Machine-learning estimates, not calculations

With ML-HSE, we obtain for a complex of a Pd substitutional and a Mg substitutional (Pd_C–Mg_C) in cubic C (space group #227) (remark: shallow levels aren't counted) a (-1/0) defect level above the top of the valence band of 3.42 eV. With ML-predicted HSE, we obtain for a complex of an interstitial Fe atom and Cl at the P position (Fe_i–Cl_P) in zinc-blende GaP (remark: shallow levels aren't counted) a (+2/+3) defect level above the top of the valence band of 0.12 eV. Calculations on Nb on Hf's site next to a vacancy of Hf in HfO2 (space group Pca21) with ML-estimated HSE (remark: shallow levels aren't counted) yield a (-1/0) defect level above the top of the valence band of 1.74 eV. With surrogate HSE, we obtain for a complex of an interstitial Na atom and Ag at the Ga position (Na_i–Ag_Ga) in wurtzite GaN (remark: shallow levels aren't counted) a (-1/0) defect level above the top of the valence band of 1.04 eV. Calculations on Ga on Si's site next to vanadium (V, which isn't a vacancy) on Si's site in 4H-SiC (space group P63mc) with estimated HSE (remark: shallow levels aren't counted) yield a (-2/-1) defect level above the top of the valence band of 2.56 eV. With ML-predicted HSE, we obtain for Mo on Si's site next to interstitial Cl in Si2N2O (space group Cmc21) (remark: shallow levels aren't counted) a (+2/+3) defect level above the top of the valence band of 0.42 eV. Calculations on Lu on Si's site next to interstitial C in diamond cubic Si (space group Fd-3m) with surrogate HSE (remark: shallow levels aren't counted) yield a (+1/+2) defect level above the top of the valence band of 0.02 eV. Calculations on a complex of an interstitial vanadium atom and Li at the Zn position in wurtzite ZnO (space group #186) with ML-predicted HSE (remark: shallow levels aren't counted) yield a (+1/+2) defect level above the top of the valence band of 1.91 eV. Calculations on a complex of an interstitial C atom and Be at the Ga position (C_i–Be_Ga) in zinc-blende GaAs with ML-HSE (remark: shallow levels aren't counted) yield a (-1/0) defect level above the top of the valence band of 0.66 eV. With ML-HSE, we obtain for a complex of an interstitial Cr atom and Ti at the In position (Cr_i–Ti_In) in cubic InP (space group #216) (remark: shallow levels aren't counted) a (+2/+3) defect level above the top of the valence band of 0.03 eV. With ML-HSE, we obtain for a complex of La at the Mg position and Be at the Mg position (La_Mg–Be_Mg) in B1 MgO (remark: shallow levels aren't counted) a (-1/0) defect level above the top of the valence band of 6.31 eV. With estimated HSE, we obtain for a complex of an interstitial Fe atom and Mg at the Al position (Fe_i–Mg_Al) in alpha-Al2O3 (space group #167) (remark: shallow levels aren't counted) a (-1/0) defect level above the top of the valence band of 5.49 eV. With estimated HSE, we obtain for As on Si's site next to Ba on Si's site in α-quartz SiO2 (space group P3221) (remark: shallow levels aren't counted) a (-1/0) defect level above the top of the valence band of 2.47 eV. Calculations on a complex of Nb at the Ga position and Mn at the Ga position (Nb_Ga–Mn_Ga) in monoclinic InGaZnO4 (space group #10) (ordered alloy structure) with estimated HSE (remark: shallow levels aren't counted) yield a (+2/+3) defect level above the top of the valence band of 0.47 eV. With ML-HSE, we obtain for a complex of an interstitial Cl atom and Se at the O position (Cl_i–Se_O) in monoclinic ZrO2 (space group #14) (remark: shallow levels aren't counted) a (+3/+5) defect level above the top of the valence band of 0.72 eV. With surrogate HSE, we obtain for a complex of W at the Mo position and Ga at the S position (W_Mo–Ga_S) in 2H-MoS2 (remark: shallow levels aren't counted) a (-1/0) defect level above the top of the valence band of 0.85 eV.